Estimates, from a fitted model

Columns: ML-estimated resistivity [μΩ cm]; ML-estimated θ_D [K]; ML-estimated melting temperature [kelvins]; ML-estimated volume per atom [Å³]; ML-estimated shear modulus [GPa]
Mg11Sr28 is 33 175 870 45.4 7.6
SrGe4Ir2 (P4/ncc) is 220 256 1446 19.02 42.6
silver(I) phosphide is 26 203 953 17.45 25.1
DySb12Ru4 is 340 262 1395 23.2 52
MgAl13 is 8 441 887 17.43 30.9
IrV2Ge is 110 370 1928 13.90 88
KBa3O is 100 106 869 51.1 4.61
CoMn (Pm-3m, no. 221) is 19 468 1769 11.85 91
In3Sr is 36 191 1018 28.2 21.3
VSrSe3 is 470 204 1294 23.5 18.6
TmMn2Ge2 is 120 322 1524 17.07 53
Pd0.3Pt0.7 is 12 253 1871 14.94 63
cobalt digermanide is 24 397 1150 14.39 68
Rh5PdBa8 is 90 134 929 33.7 11.1
Ca3NaN is 34 283 1017 29.4 12.9
Fe2SrSi2 is 160 384 1518 17.30 57